Surrogate-model predictions

hexagonal Ti5Si3 (10-10)/orthorhombic TlI (001) / ML-predicted r²SCAN+rVV10 (remark: this method failed a lab check: work of separation) / separation work: 1.41 J/m^2
cubic AlP (100)/tetragonal BaWO4 (001) / ML-predicted r²SCAN+rVV10 / separation work: 1.25 J/m^2